Estimated by a model fitted to DFT

We ran ML-estimated r2SCAN+rVV10 on the orthorhombic PdSe$_{2}$(001)/defect chalcopyrite ZnIn$_{2}$Se$_{4}$(100) interface and found that its work of interfacial separation is 0.24 J m⁻².
When the orthorhombic YGe$_{3}$(010)/orthorhombic CoB(210) interface is calculated with ML-estimated r2SCAN+rVV10, the work of interfacial separation is 3.35 J m⁻².
When the rhombohedral AgScO$_{2}$(01-12)/half-Heusler ThNiSn(110) interface is calculated with ML-estimated r2SCAN+rVV10, the work of interfacial separation is 2.16 J m⁻².
When the trirutile ZnSb$_{2}$O$_{6}$(101)/half-Heusler LiAlGe(110) interface is calculated with ML-estimated r2SCAN+rVV10, the work of interfacial separation is 2.16 J m⁻².
When W(110) on Pd-ended PdCoO2(0001) (delafossite structure) is calculated with ML-estimated r2SCAN+rVV10 (remark: this method has passed no lab check, and failed one on pairs that react), the work of separation (WoS) is 6.04 J m⁻².
We ran ML-estimated r2SCAN+rVV10 on the trigonal TiTe$_{2}$(0001)/cubic BP(100) interface (remark: this method failed a lab check: work of separation) and found that its work of interfacial separation is 0.91 J m⁻².
When the rhombohedral Ba$_{3}$Nb$_{2}$O$_{8}$(0001)/hexagonal perovskite Ba$_{5}$Ta$_{4}$O$_{15}$(0001) interface is calculated with ML-estimated r2SCAN+rVV10, the work of interfacial separation is 1.61 J m⁻².
When the cubic MgSe(100)/cubic Mg$_{3}$NF$_{3}$(100) interface is calculated with ML-estimated r2SCAN+rVV10, the work of interfacial separation is 0.5 J m⁻².